| Compound | Space group | System | Theory | Remark | Result |
|---|---|---|---|---|---|
| Zr2AgSi | Cmcm | - | ML-r2SCAN meta-GGA | - | predicted E_gap 0.00 eV |
| CdBe2Se3 | Fdd2 | selenium antisite on the cadmium site | ML-r²SCAN with HSE06 band edges | further charges may be stable | ε(+/0) − E_v 0.68 eV |